Machine-learning estimates, not calculations

According to estimated r2SCAN+rVV10, I4/mcm Nb5Ge3(110) on Pm-3m LuPd(110) has an ideal work of separation (W_sep) of 2.83 J/m2.
At the estimated r2SCAN+rVV10 level, a NiSb₂(101) [Pnnm]/Zr₂Ni(110) [I4/mcm] stack shows an ideal work of separation (W_sep) of 2.94 J/m2.
At the estimated r2SCAN+rVV10 level, R-3m PdCoO2(0001) on Im-3m W(100) shows an ideal work of separation (W_sep) of 5.82 J/m2.
At the estimated r2SCAN+rVV10 level, a SrPd₂(100) [Fd-3m]/LaCu₂(10-11) [P6/mmm] stack shows an ideal work of separation (W_sep) of 2.34 J/m2.
According to estimated r2SCAN+rVV10, P-3m1 Sc2C(01-11) on Cmmm Ta5B6(010) has an ideal work of separation (W_sep) of 3.97 J/m2.
According to estimated r2SCAN+rVV10, a MoP(10-10) [P-6m2]/Nb(100) [Im-3m] stack has an ideal work of separation (W_sep) of 4.72 J/m2.
According to estimated r2SCAN+rVV10, a Cd(0001) [P6₃/mmc]/YRh₂(111) [Fd-3m] stack has an ideal work of separation (W_sep) of 2.19 J/m2.
At the estimated r2SCAN+rVV10 level, a NaNO₃(0001) [R-3c]/ZnPdF₆(0001) [R-3] stack shows an ideal work of separation (W_sep) of 0.54 J/m2.
According to estimated r2SCAN+rVV10, a NbRu(110) [P4/mmm]/NbPd₃(001) [I4/mmm] stack has an ideal work of separation (W_sep) of 5.24 J/m2.
According to estimated r2SCAN+rVV10, a HoMg(100) [Pm-3m]/SrSn(010) [Cmcm] stack has an ideal work of separation (W_sep) of 1.12 J/m2.
At the estimated r2SCAN+rVV10 level, P63/mmc NiAs(10-10) on Pm-3m PdCu3(110) shows an ideal work of separation (W_sep) of 2.62 J/m2.
At the estimated r2SCAN+rVV10 level, a KCl(100) [Fm-3m]/Bi₁₂SiO₂₀(100) [I23] stack shows an ideal work of separation (W_sep) of 0.37 J/m2.
At the estimated r2SCAN+rVV10 level, a Cu₃VS₄(100) [P-43m]/SnO(001) [P4/nmm] stack shows an ideal work of separation (W_sep) of 0.73 J/m2.
At the estimated r2SCAN+rVV10 level, Cu(001)/B-terminated YB₂(0001) (remark: this method has passed no lab check, and failed one on pairs that react) shows a separation work of 4.48 J/m2.
At the estimated r2SCAN+rVV10 level, a PtSi(101) [Pnma]/PtGe(101) [Pnma] stack shows an ideal work of separation (W_sep) of 3.19 J/m2.
According to estimated r2SCAN+rVV10, R-3c LaCuO3(11-20) on Pnma NdRhO3(100) (remark: this method failed a lab check: work of separation) has an ideal work of separation (W_sep) of 3.26 J/m2.
At the estimated r2SCAN+rVV10 level, a MoO₂(101) [P4₂/mnm]/PbZrO₃(011) [Pbam] stack (remark: this method failed a lab check: work of separation) shows an ideal work of separation (W_sep) of 1.33 J/m2.
At the estimated r2SCAN+rVV10 level, Au(001)/YVO₄(100) (remark: this method failed a lab check: a work of adhesion's change between two substrates) shows a separation work of 0.63 J/m2.
At the estimated r2SCAN+rVV10 level, a TiAl(001) [P4/mmm]/Ce₂N₂Se(01-11) [P-3m1] stack (remark: this method failed a lab check: work of separation) shows an ideal work of separation (W_sep) of 2.88 J/m2.
At the estimated r2SCAN+rVV10 level, I41/amd WB(001) on Pm-3m BaNbO3(110) shows an ideal work of separation (W_sep) of 1.62 J/m2.
According to estimated r2SCAN+rVV10, a ZnGeP₂(110) [I-42d]/Y₃TaO₇(100) [C222₁] stack has an ideal work of separation (W_sep) of 0.94 J/m2.
At the estimated r2SCAN+rVV10 level, Pm-3n Nb3Sn(100) on I4/mcm Hf2Ge(101) shows an ideal work of separation (W_sep) of 3.75 J/m2.
At the estimated r2SCAN+rVV10 level, a V(110) [Im-3m]/Li₂O(111) [Fm-3m] stack (remark: this method failed a lab check: work of separation) shows an ideal work of separation (W_sep) of 0.75 J/m2.
According to estimated r2SCAN+rVV10, a CuMnAs(100) [P4/nmm]/Ga₂O₃(100) [C2/m] stack (remark: this method failed a lab check: work of separation) has an ideal work of separation (W_sep) of 0.82 J/m2.
At the estimated r2SCAN+rVV10 level, a ZrGeO₄(001) [I4₁/a]/CdS(11-20) [P6₃mc] stack shows an ideal work of separation (W_sep) of 0.81 J/m2.
According to estimated r2SCAN+rVV10, Ce(111)/Zr-terminated SrZrO₃(010) (remark: this method failed a lab check: a work of adhesion's change between two substrates) has a separation work of 1.67 J/m2.
At the estimated r2SCAN+rVV10 level, P-3m1 HfTe2(0001) on I41/amd ScVO4(100) (remark: this method failed a lab check: work of separation) shows an ideal work of separation (W_sep) of 0.31 J/m2.
According to estimated r2SCAN+rVV10, a Co₂AlSi₂(0001) [P-3m1]/ZnS(111)A [F-43m] stack (remark: this method failed a lab check: work of separation) has an ideal work of separation (W_sep) of 1.17 J/m2.
According to estimated r2SCAN+rVV10, C2/m NbSb2(10-1) on Pm-3m CuAu3(111) has an ideal work of separation (W_sep) of 1.5 J/m2.
At the estimated r2SCAN+rVV10 level, a LaCd(100) [Pm-3m]/VB₂(10-11) [P6/mmm] stack shows an ideal work of separation (W_sep) of 2.87 J/m2.
According to estimated r2SCAN+rVV10, Im-3m K(100) on Fm-3m Ir(111) has an ideal work of separation (W_sep) of 1.72 J/m2.
According to estimated r2SCAN+rVV10, Pbcn W2C(010) on P63mc PbI2(0001) (remark: this method failed a lab check: work of separation) has an ideal work of separation (W_sep) of 1.26 J/m2.